{"formula": "Mn3SiSe5", "sg": "C222", "case": "(130) surface, from the bulk band edges", "xc": "ML-HSE06 hybrid DFT", "ionisation energy [eV]": 6.34}
{"formula": "Ca1 In2 Se4", "sg": "Imm2", "case": "In_{Se}", "xc": "ML-DD-RSH-CAM", "remark": "further charges may be stable", "(0/1+) charge transition level above the VBM [eV]": 1.93}
{"formula": "Be9 F2 O18 V4", "sg": "Cc", "xc": "ML-r2SCAN meta-GGA", "conduction-band effective mass [m_e]": 15.1}
{"formula": "Hf2Cu5Zn5", "sg": "P4/nmm", "xc": "ML-r2SCAN meta-GGA", "plasma energy [eV]": 4.76}
{"formula": "RhMo3O12", "sg": "P1", "xc": "ML-r²SCAN+U", "shear modulus [GPa]": 31.5}
{"formula": "Ge1 Li2 Te4 Tl2", "sg": "Fmm2", "xc": "ML-r2SCAN meta-GGA", "formation energy from the elements [eV atom⁻¹]": -0.56}
{"formula": "Eu1 Mo2 Na1 O8", "sg": "I-4", "xc": "ML-r²SCANh", "static εr": 12.6}
{"formula": "L12 NbRh3(110) on rock-salt LiF(100)", "xc": "ML-r²SCAN+rVV10", "remark": "this method failed a lab check", "interfacial work of separation [J/m^2]": 0.72}
{"formula": "B2 Mn1 Ti2", "sg": "P4/mbm", "xc": "ML-r2SCAN meta-GGA", "predicted Eg [eV]": 0.00}
{"formula": "In0.5625Ga0.4375P0.9375Sb0.0625/MgS on In0.125Al0.875As(001)", "xc": "ML-HSE06 with spin–orbit coupling", "remark": "this method failed a lab check", "band offset CBM(MgS) − CBM(In0.5625Ga0.4375P0.9375Sb0.0625) [eV]": 0.64}
{"formula": "glassy B-Mo-La-P (36 at.% Mo, 9 at.% La and 7 at.% P, balance B)", "xc": "ML-r2SCAN meta-GGA", "remark": "a learned potential made the glass", "formation energy relative to the pure elements [eV atom⁻¹]": -0.22}
{"formula": "As6 In3 K1 Si8", "sg": "P21", "xc": "ML-r2SCAN meta-GGA", "conduction-band effective mass [m_e]": 0.37}
{"formula": "Y0.5Bi0.5Sc0.75Lu0.25O3–LaLuO3 heterointerface grown on Ba0.5Pb0.5Zr0.5Ge0.5O3(001)", "xc": "an ML model of a dielectric-dependent hybrid with spin–orbit coupling", "remark": "this method failed a lab check", "band offset VBM(Y0.5Bi0.5Sc0.75Lu0.25O3) − VBM(LaLuO3) [eV]": 0.46}
{"formula": "Bi3 Cl5 O10 Pt4", "sg": "C2/m", "xc": "ML-r²SCAN+rVV10", "effective mass of holes [m_e]": 2.28}
{"formula": "CdSiP2 chalcopyrite", "case": "(110) face, from the bulk band edges", "xc": "ML-HSE06 hybrid DFT", "ionisation energy [eV]": 5.80}
{"formula": "largely disordered HfRu deposited on amorphous ZrO2", "xc": "ML-r2SCAN meta-GGA", "remark": "a learned potential made the glass; this method failed a lab check", "effective work function (EWF) [eV]": 3.71}